# Neural-network predictions for known or invented materials (not calculations)

With ML-r2SCAN meta-GGA, we obtain for the Sr–In2AsP (001) interface an interface energy per unit area of -3.03 J/m^2.
Calculations on trigonal NaRh3O2F6 (P-3m1, trigonal) with ML-HSE06 hybrid DFT yield an estimated E_g of 3.17 eV.
With ML-r2SCAN+rVV10 with HSE06 band edges, we obtain for R-3m RbSmO2(0001) on P21/c As2S3(010) (remark: 4f levels left out) a barrier height for holes going from the film to the substrate of 1.45 eV.
With ML-r2SCAN+rVV10, we obtain for amorphous W0.3La0.28Hf0.23Sr0.19O1.97 (remark: a learned potential made the glass) a per-atom formation energy of -3.19 eV/atom.
With ML-r2SCAN meta-GGA, we obtain for a-ZrO2 with a SrRh overlayer (remark: a learned potential made the glass; this method failed a lab check) an EWF of 3.57 eV.
With ML-HSE06 hybrid DFT, we obtain for monoclinic AlIr(OH)6 (Pm, monoclinic) an ion-clamped dielectric constant of 3.21.
Calculations on Bi (0001) on top of Ta3N5 (110) (pseudobrookite type) with ML-r2SCAN+rVV10 with HSE06 band edges yield an electron Schottky barrier of 0.46 eV.
Calculations on β-Al0.5Ga1.5O3/β-Al1.25Ga0.75O3 on β-Al0.5Ga1.5O3(−201) with an ML model of a dielectric-dependent hybrid+SOC (remark: this method failed a lab check) yield a barrier height for holes going from the first layer to the second layer of 0.26 eV.
With ML-r2SCAN meta-GGA, we obtain for the Hf2Ga3–Si (100) interface, with segregated Mo an interface energy per unit area of 0.82 J/m^2.
Calculations on the Sr–Ru exchange defect in orthorhombic SrRu2C2 (Fddd, orthorhombic) (charge: 0) with ML-r2SCAN meta-GGA yield a site-exchange energy for two neighboring atoms of 6.45 eV.
With ML-r2SCAN meta-GGA, we obtain for Sr and Ge on each other's sites in SrGe2N2 (P42mc) (charge: 0) a site-exchange energy for two neighboring atoms of 4.42 eV.
With ML-r2SCAN meta-GGA, we obtain for a-SiO2 with a RuSc overlayer (remark: a learned potential made the glass) an unrelaxed W_sep of 2.63 J/m^2.
With ML-r2SCAN meta-GGA, we obtain for tetragonal Gd2Lu3Al3Te12 (P4bm, tetragonal) a bulk elastic modulus of 32.6 GPa.
With ML-r2SCAN+rVV10 with HSE06 band edges, we obtain for Fm-3m KBr (100) grown on I-42d AgInS2 (101) a barrier height for holes going from the film to the substrate of -1.52 eV.
With ML-HSE06 hybrid DFT, we obtain for triclinic Cs2SbS5 (P-1, triclinic) an estimated E_g of 2.67 eV.
Calculations on the (021) surface of BaPr2Te4 (Pnma) with ML-r2SCAN+rVV10 (remark: 4f levels left out) yield a valence band maximum below the vacuum level of 5.09 eV.
With ML-r2SCAN+rVV10, we obtain for La3Al5In2Se15 (C2/m) (at 300 K) a lattice thermal conductivity κ_l in the absence of isotopic disorder of 0.71 W/m·K.
With ML-r2SCAN+rVV10 with HSE06 band edges, we obtain for F-43m NiMnSb(100) on Pnnm OsP2(101) (remark: this method failed a lab check) an electron Schottky barrier of 0.74 eV.
With ML-r2SCAN meta-GGA, we obtain for cubic Pa2F9 (I-43m, cubic) an enthalpy of formation of -3.92 eV/atom.
Calculations on monoclinic HoTa7S4 (C2/m, monoclinic) with ML-r2SCAN meta-GGA yield a resistivity ρ at 300 K of 98 μΩ cm.
Calculations on a vacant Se site (VSe) in monoclinic Li2Ga2SeS3 (C2, monoclinic) with ML-r2SCAN with HSE06 band edges (remark: further charges may be stable) yield an acceptor ionization energy (0/-) of 2.98 eV.
With ML-r2SCAN+rVV10 with HSE06 band edges, we obtain for P4/nmm LaOF (100) grown on P-3m1 La2O2S (0001) a barrier height for holes going from the film to the substrate of -1.06 eV.
Calculations on the (11-2) surface of Mg8PtAg2 (C2/m) with ML-r2SCAN meta-GGA yield an electron work function of 3.86 eV.
Calculations on orthorhombic C8H11N9O5 (C222_1, orthorhombic) with ML-r2SCAN, quasi-harmonic to first order yield a r2SCAN-calculated average linear thermal expansivity at room temperature of 20.5 10⁻⁶/K.
Calculations on 1L-ZrNCl in contact with Td-WTe2 with ML-r2SCAN+rVV10 yield an unrelaxed work of adhesion of 0.22 J/m^2.
With ML-r2SCAN meta-GGA, we obtain for orthorhombic Cr2FeC2 (150) (Cmcm, orthorhombic) a surface energy per unit area of 2.01 J/m^2.
Calculations on the Fm-3m TiC (100)/P4/nmm BaHfN2 (001) interface, coincidence cell 2 with ML-r2SCAN+rVV10 with HSE06 band edges (remark: this method failed a lab check) yield an electron Schottky barrier of 1.32 eV.
Calculations on amorphous In0.73Ga0.17K0.1O1.4 with ML-r2SCAN meta-GGA (remark: a learned potential made the glass) yield a static dielectric constant of 14.5.
Calculations on amorphous SiO2/HfO2 with an oxide layer of 50% Ba and 50% Be with ML-r2SCAN meta-GGA (remark: a learned potential made the glass; this method failed a lab check; the HfO2 is largely crystalline) yield a Vth change of -0.830 V.
Calculations on tetragonal Sr3AlZn2PPt9 (I-4m2, tetragonal) with ML-r2SCAN meta-GGA yield an estimated E_g of 0.00 eV.
With ML-r2SCAN meta-GGA, we obtain for orthorhombic NaPtAsS2 (Cmc2_1, orthorhombic) (at T = 300 K) a lattice thermal conductivity κ_l in the absence of isotopic disorder of 2.63 W/m·K.
With ML-r2SCAN meta-GGA, we obtain for cubic Fr2AgCrCl6 (Fm-3m, cubic) an enthalpy of formation of -1.70 eV/atom.